Estimated by a model fitted to DFT

L12 CuAu3 (100) grown on mullite-type Bi2Al4O9 (001)
functional: surrogate r2SCAN+rVV10
remark: this method failed a lab check: work of separation
work of interfacial separation: 0.84 J/m2

I4/mcm Fe2B(101) on Fm-3m PbS(100)
functional: surrogate r2SCAN+rVV10
remark: this method failed a lab check: work of separation
work of interfacial separation: 1.43 J/m2

tetragonal TaO2 (100) grown on cubic V3Ge (111)
functional: surrogate r2SCAN+rVV10
work of interfacial separation: 2.27 J/m2

tetragonal ZnF2 (100) grown on cubic GaSb (100)
functional: surrogate r2SCAN+rVV10
work of interfacial separation: 0.43 J/m2

cubic LaMg (111) grown on rhombohedral Bi4Se3 (0001)
functional: surrogate r2SCAN+rVV10
work of interfacial separation: 2.84 J/m2

cubic NbC (100) grown on cubic Cu3NbSe4 (110)
functional: surrogate r2SCAN+rVV10
remark: this method failed a lab check: work of separation
work of interfacial separation: 0.96 J/m2

rhombohedral Sb (0001) grown on hexagonal Pt2B (10-10)
functional: surrogate r2SCAN+rVV10
work of interfacial separation: 1.24 J/m2

trigonal NiTe2 (0001) grown on hexagonal LaCu2 (0001)
functional: surrogate r2SCAN+rVV10
work of interfacial separation: 1.76 J/m2

Fm-3m ScS(100) on F-43m VFeSb(100)
functional: surrogate r2SCAN+rVV10
remark: this method failed a lab check: work of separation
work of interfacial separation: 1.74 J/m2

I4/mmm SnF4(001) on Amm2 BaTiO3(100)
functional: surrogate r2SCAN+rVV10
work of interfacial separation: 0.67 J/m2

P6/mmm ScB2(11-20) on I4/mmm In(001)
functional: surrogate r2SCAN+rVV10
work of interfacial separation: 2.01 J/m2

Pa-3 PdSb2(110) on Pnma GdAlO3(100)
functional: surrogate r2SCAN+rVV10
remark: this method failed a lab check: work of separation
work of interfacial separation: 0.87 J/m2

P21/m Nb2Se3(10-1) on P-3m1 SrZn2P2(0001)
functional: surrogate r2SCAN+rVV10
remark: this method failed a lab check: work of separation
work of interfacial separation: 0.5 J/m2

hexagonal Nb3S4 (10-10) grown on tetragonal ScVO4 (101)
functional: surrogate r2SCAN+rVV10
remark: this method failed a lab check: work of separation
work of interfacial separation: 1.63 J/m2

hexagonal La (0001) grown on cubic Mg2Sn (111)
functional: surrogate r2SCAN+rVV10
remark: this method failed a lab check: work of separation
work of interfacial separation: 1.61 J/m2

D022 NbGa3 (001) grown on tetragonal CuInS2 (110)
functional: surrogate r2SCAN+rVV10
remark: this method failed a lab check: work of separation
work of interfacial separation: 1.41 J/m2

tetragonal CoPt (100) grown on tetragonal Mo3B2 (110)
functional: surrogate r2SCAN+rVV10
work of interfacial separation: 5.03 J/m2

cubic Nb3Sn (100) grown on hexagonal LiPd (10-10)
functional: surrogate r2SCAN+rVV10
work of interfacial separation: 3.21 J/m2

hexagonal Ti5Si3 (10-10) grown on cubic YH2 (110)
functional: surrogate r2SCAN+rVV10
work of interfacial separation: 2.31 J/m2

hexagonal Zr (0001) grown on cubic HfN (100)
functional: surrogate r2SCAN+rVV10
work of interfacial separation: 3.1 J/m2

hexagonal TaB2 (10-11) grown on cubic PbSe (111)
functional: surrogate r2SCAN+rVV10
remark: this method failed a lab check: work of separation
work of interfacial separation: 0.64 J/m2

hexagonal Nb2GaC (0001) grown on tetragonal ZnCN2 (110)
functional: surrogate r2SCAN+rVV10
remark: this method failed a lab check: work of separation
work of interfacial separation: 1.88 J/m2

tetragonal Nb5Te4 (100) grown on tetragonal LiOH (001)
functional: surrogate r2SCAN+rVV10
remark: this method failed a lab check: work of separation
work of interfacial separation: 0.11 J/m2

hexagonal Ru (10-10) grown on cubic LaSe (100)
functional: surrogate r2SCAN+rVV10
work of interfacial separation: 3.07 J/m2

cubic SrHg (110) grown on orthorhombic Sb2S3 (100)
functional: surrogate r2SCAN+rVV10
remark: this method failed a lab check: work of separation
work of interfacial separation: 1.22 J/m2

P4/mmm TiAl(001) on R-3m KNdS2(0001)
functional: surrogate r2SCAN+rVV10
remark: this method failed a lab check: work of separation
work of interfacial separation: 0.49 J/m2

tetragonal Cu2ZnGeSe4 (001) grown on cubic CaS (100)
functional: surrogate r2SCAN+rVV10
work of interfacial separation: 0.75 J/m2

orthorhombic Ca2Ge (001) grown on tetragonal SrO2 (001)
functional: surrogate r2SCAN+rVV10
work of interfacial separation: 1.45 J/m2

B2 ErMg (100) grown on hexagonal Ho (0001)
functional: surrogate r2SCAN+rVV10
work of interfacial separation: 2.4 J/m2

P21/c Pb2O3(10-1) on P-4m2 AlInAs2(100) [zincblende (110)]
functional: surrogate r2SCAN+rVV10
work of interfacial separation: 2.18 J/m2

P3121 IrGe4(0001) on Pbcn Mo2C(101)
functional: surrogate r2SCAN+rVV10
work of interfacial separation: 3.61 J/m2

fcc Au (100) grown on C15 ScNi2 (100)
functional: surrogate r2SCAN+rVV10
work of interfacial separation: 3.71 J/m2